Estimates, from a fitted model

# ML-estimated fundamental gap [eV]; ML-estimated bulk modulus K [gigapascals]
La2Fe(TeO)2: 0.98, 62
Cd₀.₄₈Zn₀.₃₂In₂.₁Ag₀.₁Te₄: 1.07, 29
InK₃Se₃: 2.60, 18
CsSn0.03Ge0.97Br3: 2.37, 14
Sr0.94Y0.06Te2O7: 3.18, 90
InBi₂S₃.₇₆Se₀.₂₄Cl: 1.53, 41
BiGeO₆V: 2.59, 110
Yb2CdO4: 4.11, 140
I₃Mn₈S₁₀: 1.97, 33
AlCu₀.₂₆₂₅Ag₁.₄₈₇₅Sb₅.₇₅Se₁₁: 0.95, 33
Pnma Nd0.0384La0.9216FeO3: 2.15, 170
BaV2Nb2O11: 2.09, 63
CdSe₀.₄₉Te₀.₅₁: 1.44, 47
Ag₂SnTe₄Zn: 0.78, 39
Zn₀.₂₅Cd₀.₇₅Te: 1.63, 43
Pnn2 Na₂O₆SeTi: 3.40, 63